Estimated by a model fitted to DFT

Formula; Space group; System; Theory; Result
rhombohedral LaAlO3; R-3c; Ge occupying one Al site with the Hf_La substitutional defect as its nearest neighbour; estimated HSE06; stabilization energy of the pair in Ge_Al(0) + Hf_La(0) + e⁻ → Ge_Al–Hf_La(-1) 0.38 eV
HfZrO4; Pc; complex of a Sb atom occupying a Zr site and a K atom at an interstitial site, an ordered alloy; ML-estimated HSE06; binding energy when E_F lies at mid-gap 0.03 eV
litharge-type SnO; -; mobile interstitial In with charge +3; ML-estimated HSE06; migration barrier 0.81 eV
4H-SiC; -; interstitial O in the first coordination shell of interstitial Cr; estimated HSE06; binding energy (positive if they attract) (Fermi level at mid-gap) 1.22 eV